# Predictions of a model fitted to DFT for known or invented materials (not calculations)

Hf12Zn4Ni2Ag3 [Fd-3m] by ML-DFT (r2SCAN) => Im ε_inter at ħω = 1.5 eV 28.3
CuIr3Ti4 [No. 7] by ML-DFT (r2SCAN) => Im ε_inter at ħω = 1.5 eV 28.4
Ge2SSc6Se3 [No. 12] by ML-DFT (r2SCAN) => Im ε_inter at ħω = 1.5 eV 10.9
YTiRhP2 [I-4m2] by ML-DFT (r2SCAN) => Im ε_inter at ħω = 1.5 eV 22.1
GaSi3Sr2 [No. 25] by ML-DFT (r2SCAN) => Im ε_inter at ħω = 1.5 eV 9.6
YZn6Zr2 [No. 123] by ML-DFT (r2SCAN) => Im ε_inter at ħω = 1.5 eV 21.9
Ag2K2Mg [No. 12] by ML-DFT (r2SCAN) => Im ε_inter at ħω = 1.5 eV 11.1
FO2Ra3 [No. 71] by ML-DFT (r2SCAN) => Im ε_inter at ħω = 1.5 eV 0.344
Hf4NiSi [No. 97] by ML-DFT (r2SCAN) => Im ε_inter at ħω = 1.5 eV 26.0
CoInScSn [No. 216] by ML-DFT (r2SCAN) => Im ε_inter at ħω = 1.5 eV 27.1
InLa6PtRh6Sc [No. 146] by ML-DFT (r2SCAN) => Im ε_inter at ħω = 1.5 eV 24.5
Sc3Pt4Si2 [C2/m] by ML-DFT (r2SCAN) => Im ε_inter at ħω = 1.5 eV 20.4
Al7AuSr2 [No. 115] by ML-DFT (r2SCAN) => Im ε_inter at ħω = 1.5 eV 24.4
CuPdZn [No. 107] by ML-DFT (r2SCAN) => Im ε_inter at ħω = 1.5 eV 13.4
IrRhSi2Zn4 [No. 187] by ML-DFT (r2SCAN) => Im ε_inter at ħω = 1.5 eV 9.2
SrZr2Rh3 [P4/mmm] by ML-DFT (r2SCAN) => Im ε_inter at ħω = 1.5 eV 17.3
La2Pd2Sn [No. 127] by ML-DFT (r2SCAN) => Im ε_inter at ħω = 1.5 eV 18.8
NbPd3Ta4 [No. 123] by ML-DFT (r2SCAN) => Im ε_inter at ħω = 1.5 eV 31.6
Au2Cu4La [No. 65] by ML-DFT (r2SCAN) => Im ε_inter at ħω = 1.5 eV 18.9
V3AsSe3 [P63/m] by ML-DFT (r2SCAN) => Im ε_inter at ħω = 1.5 eV 11.8
Ba2In9Y [No. 123] by ML-DFT (r2SCAN) => Im ε_inter at ħω = 1.5 eV 34.6
Al2GdNi8Si2 [No. 167] by ML-DFT (r2SCAN) => Im ε_inter at ħω = 1.5 eV 26.5
AgBaMgSn2 [No. 119] by ML-r2SCAN+rVV10 => Im ε_inter at ħω = 1.5 eV 16.2
AgHf6Rh3Ta2 [No. 123] by ML-DFT (r2SCAN) => Im ε_inter at ħω = 1.5 eV 28.1
P10SbZn4 [No. 160] by ML-DFT (r2SCAN) => Im ε_inter at ħω = 1.5 eV 3.59
As12BaRh6 [No. 166] by ML-DFT (r2SCAN) => Im ε_inter at ħω = 1.5 eV 15.9
In2LaPd5 [No. 71] by ML-DFT (r2SCAN) => Im ε_inter at ħω = 1.5 eV 23.1
GaIn5Y6 [No. 65] by ML-DFT (r2SCAN) => Im ε_inter at ħω = 1.5 eV 37.9
B2PtSr2 [No. 12] by ML-DFT (r2SCAN) => Im ε_inter at ħω = 1.5 eV 9.7
CGe2RhTa3 [No. 156] by ML-DFT (r2SCAN) => Im ε_inter at ħω = 1.5 eV 29.2
Er2Se9U2 [No. 51] by ML-r2SCAN+rVV10 => Im ε_inter at ħω = 1.5 eV 7.9
Ir3Ni3Zr2 [No. 8] by ML-DFT (r2SCAN) => Im ε_inter at ħω = 1.5 eV 31.9